A fitted model's guesses for real and hypothetical materials (not calculations).

[ML-r²SCAN] Sr2LaGaO6 [P21/c, monoclinic]: hole effective mass mh* = 4.4 m_0